Properties predicted by machine learning for materials that may not exist (not simulated directly).

compound; space group; system; method; formation energy E_f [eV]
orthorhombic Ra4MnTiO8; Cmmm, no. 65; neutral radium vacancy (V(Ra)), Ra-rich; ML-r²SCAN+U; 7.3
Mn3Zn7Cl16; P-1; neutral Mn vacancy, Mn-rich; ML-r²SCAN+rVV10; 1.9
tetragonal copper antimony ditelluride; I-42d, no. 122; neutral antimony vacancy (V(Sb)), Sb-rich; ML-r²SCAN+rVV10; 0.2
cubic AlBa2; Pa-3, no. 205; neutral barium vacancy (V(Ba)), Ba-rich; ML-DFT (r2SCAN); 1.1
rhombohedral Mn4MgC5; R-3m, no. 166; neutral carbon vacancy (V(C)), C-rich; ML-DFT (r2SCAN); -0.2
monoclinic PbBiS(AsS4); C2/m, no. 12; neutral sulfur vacancy (V(S)), S-rich; ML-DFT (r2SCAN); 0.6
orthorhombic zirconium monosulfide; Cmcm, no. 63; neutral zirconium vacancy (V(Zr)), Zr-rich; ML-DFT (r2SCAN); 1.4
Hf3Si; P41212; neutral Hf vacancy, Hf-rich; ML-DFT (r2SCAN); 3.0
trigonal Ba3LaNb2P4O11; P-3m1, no. 164; neutral oxygen vacancy (V(O)), O-rich; ML-DFT (r2SCAN); 5.3
tetragonal K2Mg2BiSb; P4mm, no. 99; neutral potassium vacancy (V(K)), K-rich; ML-r²SCAN+rVV10; 1.8
SnNbS2; P63/mmc; neutral Nb vacancy, Nb-rich; ML-DFT (r2SCAN); 5.0
orthorhombic V6CrSi; Amm2, no. 38; neutral chromium vacancy (Vac(Cr)), Cr-rich; ML-DFT (r2SCAN); 2.4
rhombohedral calcium titanium oxide; R3m, no. 160; neutral titanium vacancy (V(Ti)), Ti-rich; ML-DFT (r2SCAN); 14.3
monoclinic Ba5Ga2Bi5; C2/m, no. 12; neutral bismuth vacancy (V(Bi)), Bi-rich; ML-r²SCAN+rVV10; 0.9
cubic ScNb31N32; Pm-3m, no. 221; neutral nitrogen vacancy (V(N)), N-rich; ML-DFT (r2SCAN); -0.2
orthorhombic Ca3C3Se; Cmmm, no. 65; neutral selenium vacancy (V(Se)), Se-rich; ML-DFT (r2SCAN); 4.7
monoclinic LaSc5N6; C2/m, no. 12; neutral nitrogen vacancy (V(N)), N-rich; ML-DFT (r2SCAN); 2.2
tetragonal LuF5; I4/m, no. 87; neutral fluorine vacancy (V(F)), F-rich; ML-r²SCAN+rVV10; 1.3
Sc3Zn10Ni2Ag4; R-3m; neutral Ag vacancy, Ag-rich; ML-DFT (r2SCAN); 0.7
trigonal Ga4As2O9; P321, no. 150; neutral gallium vacancy (V(Ga)), Ga-rich; ML-DFT (r2SCAN); 7.4
tetragonal Zr4Be2Ge6TeS; P4mm, no. 99; neutral sulfur vacancy (V(S)), S-rich; ML-DFT (r2SCAN); 3.8
hexagonal FrNpTe2; P63/mmc, no. 194; neutral neptunium vacancy (V(Np)), Np-rich; ML-DFT (r2SCAN); 3.4
monoclinic Tl3PtGe2O11; Pc, no. 7; neutral oxygen vacancy (V(O)), O-rich; ML-DFT (r2SCAN); 0.2
monoclinic NaAgTeSe; Cc, no. 9; neutral tellurium vacancy (V(Te)), Te-rich; ML-r²SCAN+rVV10; 0.9
monoclinic Ca8Hg4Ge3Pt3; C2/m, no. 12; neutral germanium vacancy (V(Ge)), Ge-rich; ML-DFT (r2SCAN); 1.7
orthorhombic CdInBr3; Cmcm, no. 63; neutral bromine vacancy (V(Br)), Br-rich; ML-r²SCAN+rVV10; 2.8
monoclinic ZnInAlAs2Te; Cm, no. 8; neutral aluminum vacancy (V(Al)), Al-rich; ML-r²SCAN+rVV10; 3.8
monoclinic Dy2LaAlO6; P21/c, no. 14; neutral oxygen vacancy (V(O)), O-rich; ML-DFT (r2SCAN); 6.9
monoclinic LiCuSiS3; P21, no. 4; neutral copper vacancy (V(Cu)), Cu-rich; ML-r²SCAN+rVV10; 0.8
orthorhombic Ca2SrNi4Ge4; Immm, no. 71; neutral germanium vacancy (V(Ge)), Ge-rich; ML-DFT (r2SCAN); 2.3
SrAl7Cu4Sn4O24; Pm; neutral O vacancy, O-rich; ML-DFT (r2SCAN); 2.3
trigonal RhFe9Al8; P-3m1, no. 164; neutral iron vacancy (V(Fe)), Fe-rich; ML-DFT (r2SCAN); 0.4